Task: estimate the ML-r²SCAN+rVV10 with HSE06 band edges result for a wurtz-stannite Cu$_{2}$MgSiSe$_{4}$(110)/orthorhombic AlGaN$_{2}$(010) [wurtzite (10-10)] stack.
Answer: valence band discontinuity ΔE$_{v}$ (positive if higher in the film) 1.53 eV

Task: estimate the ML-r²SCAN+rVV10 with HSE06 band edges result for Fddd Sc2Te3(001) on P21/c ZnAs2(010).
Answer: valence band discontinuity ΔE$_{v}$ (positive if higher in the film) 0.24 eV

Task: estimate the ML-r²SCAN+rVV10 with HSE06 band edges result for an orthorhombic SrCO$_{3}$(001)/anosovite-type Ta$_{3}$N$_{5}$(110) stack.
Answer: valence band discontinuity ΔE$_{v}$ (positive if higher in the film) -2.30 eV

Task: estimate the ML-r²SCAN+rVV10 with HSE06 band edges result for a cubic Cu$_{3}$NbSe$_{4}$(110)/hexagonal CuScO$_{2}$(11$\bar{2}$2) stack, lattice match 3.
Answer: valence band discontinuity ΔE$_{v}$ (positive if higher in the film) 0.28 eV

Task: estimate the ML-r²SCAN+rVV10 with HSE06 band edges result for a hexagonal GaN(11$\bar{2}$0)/orthorhombic CaTiO$_{3}$(100) stack.
Answer: valence band discontinuity ΔE$_{v}$ (positive if higher in the film) 1.86 eV

Q: What does ML-r²SCAN+rVV10 with HSE06 band edges give for a γ-Sr$_{2}$GeSe$_{4}$(100)/cubic GaP(100) stack?
A: The valence band discontinuity ΔE$_{v}$ (positive if higher in the film) is -1.42 eV.

Task: estimate the ML-r²SCAN+rVV10 with HSE06 band edges result for a cubic C(110)/trigonal SnO$_{2}$(01$\bar{1}$1) stack.
Answer: valence band discontinuity ΔE$_{v}$ (positive if higher in the film) 1.40 eV

Task: estimate the ML-r²SCAN+rVV10 with HSE06 band edges result for a tetragonal SrWO$_{4}$(001)/layered perovskite Ca$_{3}$Ti$_{2}$O$_{7}$(110) stack, lattice match 3.
Answer: valence band discontinuity ΔE$_{v}$ (positive if higher in the film) -1.04 eV